Rh4YP2 (P42/mnm) by ML-DFT-r2SCAN => C44 83.5 GPa
Tm4As3PPd20 (C2/m) by ML-DFT-r2SCAN => C44 42.7 GPa
GeSnSeS (Pmm2) by ML-r2SCAN+rVV10 => C44 18.2 GPa
TaLu (Cmcm) by ML-DFT-r2SCAN => C44 43.0 GPa
Au4AgBa7 (Cm) by ML-DFT-r2SCAN => C44 9.0 GPa
Gd2Ca2Sn (P4/mbm) by ML-DFT-r2SCAN => C44 28.7 GPa
MgZrNiRh (F-43m) by ML-DFT-r2SCAN => C44 58.7 GPa
SrAs2O6 (P-31m) by ML-DFT-r2SCAN => C44 49.0 GPa
Sr3Si2O7 (I4/mmm) by ML-DFT-r2SCAN => C44 105.9 GPa
PdZrMg (P-62m) by ML-DFT-r2SCAN => C44 37.5 GPa
Ir4CrZr2B3 (Pmmm) by ML-DFT-r2SCAN => C44 147.2 GPa
GaAu6Zr (C2/c) by ML-DFT-r2SCAN => C44 34.0 GPa
Ba4RhIn2 (R-3m) by ML-DFT-r2SCAN => C44 9.5 GPa
CuFe7Cr4HoPr7 (P-3) by ML-DFT-r2SCAN => C44 24.9 GPa
Au4CuIn2 (I4/mmm) by ML-DFT-r2SCAN => C44 21.5 GPa
BaCe6Si3Ni2Pd10 (R-3) by ML-DFT-r2SCAN => C44 27.5 GPa